Crystal	Theory	Remark	Work of separation [J/m^2]
P-3m1 SnSe2(0001) on C2/c CaAl4O7(11-1)	ML-r2SCAN+rVV10	this method failed a lab check	0.34
tetragonal GeO2(110) on a rhombohedral Ca2PI(0001) substrate	ML-r2SCAN+rVV10	this method failed a lab check	0.39
trigonal MgBr2(0001) on an orthorhombic In4Te3(010) substrate	ML-r2SCAN+rVV10	this method failed a lab check	0.13
cubic Ca(111) on a trigonal SnS2(0001) substrate	ML-r2SCAN+rVV10	this method failed a lab check	3.97